To the reader: each result here is what a machine-learned model estimates the named functional would give, not a calculation or measurement. Some random noise has been added.

Applied to an interstitial Cl atom added to the dopant-decorated vacancy Se4V in diamond cubic Si (Fd-3m) (remark: all defects neutral), ML-HSE gives the stepwise interstitial binding energy as 1.3 eV.
Going by ML-HSE, the Eb (neutral defects, > 0 is attractive) for the Ti-Ba pair (Ti(i)–Ba(Ge)) in Ge should be 2.0 eV.
Here the total binding energy for a vacancy whose nearest neighbours include two Bi and two Zn in diamond-cubic germanium (Fd-3m) (remark: all defects neutral) is given by ML-HSE as about 5.6 eV.
For Fe on Si's site next to Li on Si's site in diamond cubic Si (Fd-3m), we find the ML-HSE binding energy (neutral pair from neutral constituents, positive if bound) to be 1.5 eV.
ML-HSE interstitial detachment energy (cost of moving the added interstitial far from the cluster, all species neutral) for Ta at an interstitial site added to a cluster of two P substituted next to a vacancy in diamond-cubic Ge: 4.03 eV.
